Predictions of a model fitted to DFT:

* Pt in Fm-3m, dilute Ru solute: ML-r2SCAN meta-GGA enthalpy of dissolution of the solute from its elemental form -0.08 eV
* CdMgS2 in P1, triclinic, Cd-on-Mg antisite defect: ML-DD-RSH-CAM (remark: further charges may be stable) (1+/0) thermodynamic transition level above the valence band edge 0.48 eV